Estimated by a model fitted to DFT

Crystal, Functional, Remark, W_sep [J/m^2]
P63/mmc Na3P(0001) on R-3m GaGeTe(0001), ML-estimated r²SCAN+rVV10, -, 0.33
TaAs2(20-1) [C2/m]/FeNi3(110) [Pm-3m] interface, ML-estimated r²SCAN+rVV10, -, 3.34
NiGe(001) [Pnma]/PbTe(100) [Fm-3m] interface, ML-estimated r²SCAN+rVV10, this method failed a lab check: work of separation, 0.94
YMg(100) [Pm-3m]/Y2C3(100) [I-43d] interface, ML-estimated r²SCAN+rVV10, -, 2.48
K(111) [Im-3m]/C(0001) [P63/mmc] interface, ML-estimated r²SCAN+rVV10, -, 0.4
Im-3m W(100) on Pm-3m TaIr3(100), ML-estimated r²SCAN+rVV10, -, 6.17
Bi2Ir2O7(100) [Fd-3m]/Mo3Ga(110) [Pm-3n] interface, ML-estimated r²SCAN+rVV10, -, 3.85
Ca4P2O(001) [I4/mmm]/TlBr(100) [Pm-3m] interface, ML-estimated r²SCAN+rVV10, -, 0.46
R-3m Bi(01-12) on P42/mnm NiF2(100), ML-estimated r²SCAN+rVV10, this method failed a lab check: work of separation, 0.35
SrMg2N2(0001) [P-3m1]/Tl2PtCl6(111) [Fm-3m] interface, ML-estimated r²SCAN+rVV10, -, 0.92
BeAl2O4(100) [Pnma]/Sr2Sn(101) [Pnma] interface, ML-estimated r²SCAN+rVV10, -, 2.46
NdGa2(10-11) [P6/mmm]/AlInN2(100) [Pmc21] [wurtzite (11-20)] interface, ML-estimated r²SCAN+rVV10, this method failed a lab check: work of separation, 2.23
P-3m1 SiTe2(0001) on P63/mmc BaAgP(10-10), ML-estimated r²SCAN+rVV10, this method failed a lab check: work of separation, 0.57
Co2AlSi2(01-11) [P-3m1]/Er(0001) [P63/mmc] interface, ML-estimated r²SCAN+rVV10, -, 3.41
I4/mcm CoSn2(110) on Fm-3m Fe3Al(111), ML-estimated r²SCAN+rVV10, -, 3.52
P3221 SiO2(10-11) on P3121 AlAsO4(01-12), ML-estimated r²SCAN+rVV10, -, 3.09